# Approximate values from a learned model for real and hypothetical materials (not simulated directly)

LaIn5Bi6P3 in R3m by ML-r2SCAN+rVV10 → permittivity at 633 nm (ε1) 7
tetragonal Sr8Si7RhAu7 in I4mm by ML-DFT (r2SCAN) → permittivity at 633 nm (ε1) 0
orthorhombic Zr2Pd intermetallic in Cmcm by ML-DFT (r2SCAN) → permittivity at 633 nm (ε1) -8
rhombohedral Mg2Zn12InAs4N2 in R-3m by ML-DFT (r2SCAN) → permittivity at 633 nm (ε1) 14